According to ML-PBEsol, the tetragonal Y5GeS4 (130) surface in No. 87 has a work function Φ of 2.68 eV.